# Properties predicted by machine learning for possibly hypothetical materials (not simulated directly)

BaGa4O7 (C2/c), at 300 K by ML-r2SCAN meta-GGA -> tunnelling percent of conductivity 7.4
CaY2PdO5 (P4/mbm), T/K = 300 by ML-r2SCAN meta-GGA -> tunnelling percent of conductivity 24.6
Bi2ZnGaO6 (R3), T/K = 300 by ML-r2SCAN+U -> tunnelling percent of conductivity 18.0
La6HfNiS11 (I4mm), T/K = 300 by ML-r2SCAN meta-GGA -> tunnelling percent of conductivity 15.2
Rb3SbO3 (P213), at 300 K by ML-r2SCAN meta-GGA -> tunnelling percent of conductivity 31.6
AlAmS3 (Cmc2_1), T/K = 300 by ML-r2SCAN+rVV10 -> tunnelling percent of conductivity 3.3
Ba3AlO4F (I4/mcm), T/K = 300 by ML-r2SCAN meta-GGA -> tunnelling percent of conductivity 29.9
Sr2Mg2Sn3O10 (P4_122), T/K = 300 by ML-r2SCAN meta-GGA -> tunnelling percent of conductivity 14.4
La6PtS12 (R3c), at 300 K by ML-r2SCAN meta-GGA -> tunnelling percent of conductivity 16.1
Mg4SrO5 (C2/m), T/K = 300 by ML-r2SCAN+U -> tunnelling percent of conductivity 15.1
MgSbAsO6 (P-31c), at 300 K by ML-r2SCAN+U -> tunnelling percent of conductivity 2.6
LaInZn2As2O2 (P4mm), T/K = 300 by ML-r2SCAN meta-GGA -> tunnelling percent of conductivity 3.8